Estimates, from a fitted model

Columns: ML-estimated Poisson coefficient; ML-estimated Debye θ [kelvin]; ML-estimated formation enthalpy [eV per atom]; ML-estimated polycrystalline bulk modulus [GPa]
Sr0.92Ni4Sb5.69Sn6.31: 0.28 267 -0.30 80
Zr0.85Sc0.15C0.94: 0.19 698 -1.0 210
DyNbTl: 0.29 220 -0.27 90
Lu0.9Sm0.1Os3B2: 0.30 343 -0.37 280
Y0.91Ca0.09CrO3: 0.27 612 -3.2 200
N2SeSn: 0.27 271 0.21 51
Eu2O18P3STb3: 0.31 424 -3.2 130
NbCr0.784Mn0.196: 0.35 395 -0.04 210